Estimates, from a fitted model

This thesis concerns Nd0.85Fe4Pt0.36Sb11.64 (neodymium iron platinum antimonide), which has an ML-estimated phonon thermal conductivity of 1.04 W/(m K).
This thesis concerns Rb3Ba3B6O11F5, which has an ML-estimated mean atomic volume of 14.6 Å³.
This thesis concerns Ca0.67Sr0.33F2 (calcium strontium fluoride), which has an ML-estimated coefficient of thermal conductivity of 5.8 W m⁻¹ K⁻¹.
This thesis concerns platinum(II) bromide (PtBr2), which has an ML-estimated formation enthalpy per atom of -0.38 eV/at..